ML-r2SCAN predicts that tetragonal Be2SnGeP4 (I-4) has a mean phonon frequency of 320 cm-1.
ML-r2SCAN+U predicts that monoclinic Mg3Fe2BiAs12O36 (C2/c) has a mean phonon frequency of 412 cm-1.
ML-r2SCAN+U gives tetragonal SrYMnAlO6 (P-4m2) a mean phonon frequency of 372 cm-1.
ML-r2SCAN gives NaMg2O2I (P6222) a mean phonon frequency of 286 cm-1.
ML-r2SCAN+U predicts that ZnCuIrO6 (P-31c) has a mean phonon frequency of 358 cm-1.
ML-r2SCAN+rVV10 predicts that orthorhombic Cs2AgBi (Cmcm) has a mean phonon frequency of 65.3 cm-1.
ML-r2SCAN+U predicts that tetragonal FeNbMoO6 (P42nm) has a mean phonon frequency of 359 cm-1.
ML-r2SCAN+rVV10 gives orthorhombic BeZn7Ga4Ag4Te16 (P212121) a mean phonon frequency of 134 cm-1.
ML-r2SCAN predicts that Ba3ScAl2O9 (P63/mmc) has a mean phonon frequency of 317 cm-1.
ML-r2SCAN gives tetragonal Rb3GeF7 (P4/mbm) a mean phonon frequency of 233 cm-1.
ML-r2SCAN+rVV10 gives GeSe (P3m1) a mean phonon frequency of 136 cm-1.
ML-r2SCAN+rVV10 predicts that monoclinic Zr5Mn2Te3As10 (C2) has a mean phonon frequency of 152 cm-1.
ML-r2SCAN predicts that Na3Ba2TaN4 (C2/c) has a mean phonon frequency of 253 cm-1.
ML-r2SCAN gives tetragonal Ti5Co15Ge8Sb4 (I4/mcm) a mean phonon frequency of 196 cm-1.
ML-r2SCAN predicts that monoclinic Co3(OH)2F4 (P21/c) has a mean phonon frequency of 539 cm-1.
ML-r2SCAN gives hexagonal calcium zinc oxysulfide (CaZnOS) (P63mc) a mean phonon frequency of 251 cm-1.
ML-r2SCAN+rVV10 predicts that rhombohedral Bi2Se2Te (R3m) has a mean phonon frequency of 94 cm-1.
ML-r2SCAN predicts that cubic Ni2ZrSn (Fm-3m) has a mean phonon frequency of 136 cm-1.
ML-r2SCAN gives triclinic MgFe4O7 (P-1) a mean phonon frequency of 369 cm-1.
ML-r2SCAN predicts that rhombohedral BeGeO3 (R-3c) has a mean phonon frequency of 511 cm-1.
ML-r2SCAN gives cubic Ge3P4 (P-43m) a mean phonon frequency of 243 cm-1.
ML-r2SCAN predicts that monoclinic CaAs2Se4 (P21/c) has a mean phonon frequency of 140 cm-1.
ML-r2SCAN gives tetragonal copper bismuth oxide (Bi2CuO4) (P4/ncc) a mean phonon frequency of 284 cm-1.
ML-r2SCAN predicts that monoclinic KTaO2F2 (P21/m) has a mean phonon frequency of 300 cm-1.
ML-r2SCAN+U gives monoclinic NaFeSi2Te6 (C2/c) a mean phonon frequency of 145 cm-1.
ML-r2SCAN gives monoclinic RaSrPtO3 (C2/m) a mean phonon frequency of 235 cm-1.
ML-r2SCAN+rVV10 predicts that trigonal GeAs4Se6S (P-3m1) has a mean phonon frequency of 130 cm-1.
ML-r2SCAN predicts that triclinic Sr6Li4V3Bi3O22 (P-1) has a mean phonon frequency of 323 cm-1.
ML-r2SCAN+rVV10 predicts that monoclinic NiBSe3 (C2/m) has a mean phonon frequency of 271 cm-1.
ML-r2SCAN gives Mg2GaCuSi4SnSe3 (P-1) a mean phonon frequency of 210 cm-1.
ML-r2SCAN+rVV10 predicts that monoclinic Li3GdBr6 (P21/c) has a mean phonon frequency of 129 cm-1.
ML-r2SCAN gives LuCo2Zn2 (P4/mmm) a mean phonon frequency of 153 cm-1.